Machine-learning estimates, not calculations

{"compound": "β-Ga2O3", "space_group": "C2/m", "system": "La_Ga-Co_i pair", "method": "estimated HSE06", "binding energy evaluated at the conduction band's bottom [eV]": 0.04}
{"compound": "zinc-blende GaAs", "system": "Sn occupying one Ga site in the first coordination shell of a single Na atom replacing Ga", "method": "ML-predicted HSE06", "neutral complex dissociation energy [eV]": 1.6}
{"compound": "germanium", "system": "interstitial W atom, q = +2", "method": "estimated r2SCAN", "kinetic barrier to long-range diffusion [eV]": 1.1}
{"compound": "wurtzite GaN", "system": "Sc_Ga substitutional defect in the first coordination shell of substitutional Se on the N site", "method": "ML-HSE06", "neutral-state association energy [eV]": -0.03}